Surrogate-model predictions

According to surrogate r2SCAN+rVV10, Yb(111) deposited on SrSe(100) (remark: this method failed a lab check: work of separation) has a work of separation of 0.8 J/m^2.

At the surrogate r2SCAN+rVV10 level, Zr2Ni(211) deposited on Ca3PN(100) (remark: this method failed a lab check: work of separation) shows a work of separation of 2 J/m^2.